the calcium stannate–La₀.₅Bi₀.₅GaO₃ heterointerface on Ba₀.₅Sr₀.₅HfO₃(001) was studied in an ML model of a dielectric-dependent hybrid+SOC (remark: this method failed a lab check), where its hole barrier from the first layer into the second equals -1.18 eV.
the β-Al₀.₅In₀.₅GaO₃–β-Al₀.₂₅In₀.₂₅Ga₁.₅O₃ heterointerface on β-AlIn₀.₂₅Ga₀.₇₅O₃(001) was studied in an ML model of a dielectric-dependent hybrid+SOC (remark: this method failed a lab check), where its hole barrier from the first layer into the second equals 0.22 eV.
the β-Al₁.₂₅In₀.₂₅Ga₀.₅O₃–β-Al₁.₅In₀.₂₅Ga₀.₂₅O₃ heterointerface on β-Al₀.₅In₀.₅GaO₃(001) was studied in an ML model of a dielectric-dependent hybrid+SOC (remark: this method failed a lab check), where its hole barrier from the first layer into the second equals 0.09 eV.
PbHf0.75Sn0.25O3/La0.5Y0.5InO3 on LaScO3(001) was studied in an ML model of a dielectric-dependent hybrid+SOC (remark: this method failed a lab check), where its hole barrier from the first layer into the second equals 0.57 eV.